Estimates, from a fitted model

For each compound: ML-estimated elastic stiffness constant C12 [GPa]; ML-estimated volume per atom [Å³ per atom]
KCl0.7Br0.3 | 7.2 32.4
F2 | 3.57 15.15
Mo2.91Ge0.09Sb7 | 79 22.1
SrH2O2 | 29.1 11.96
Tb0.97Nb0.03 | 26.0 31.5
Nb0.4Mo0.6 | 151 16.38
DySbO4 | 67 12.74
Cr0.77Hg0.23 | 70 14.37
GaSi3 | 45.9 18.81
Mo3Sb6.3Te0.7 | 75 22.3
MoO2.59F0.41 | 39.6 13.26
NbCoNi | 159 12.93
Ir2FeGa [Fm-3m] | 213 13.60
Mo3Al7 | 91 14.87
Li5Al2 | 18.2 17.23
LuAgSe2 | 42.9 24.1
Mg0.08Co0.92 | 114 11.78
CdAgF3 | 58 14.23
YbGaRu2 | 104 16.30
PtAu4 | 173 16.45
SrCuCl4 | 21.7 24.8
Ba3Si3Fe2O12 | 69 14.44
HgCaF3 | 47.6 15.60
Ta3Sb7 | 56 22.6
Cs4Ag3HgBi2Cl15 | 22.2 30.6
Nd2Ti2S7 | 54 20.5
CoB2O4 | 137 8.62
Nb0.42Cr2.58 | 141 12.77
Sn3TeO9 | 130 11.75
Yb2Zr2O7 [Fd-3m] | 102 12.61
KRbBr2 | 6.0 38.7
Mg0.8Nb0.2PbO3 | 87 12.66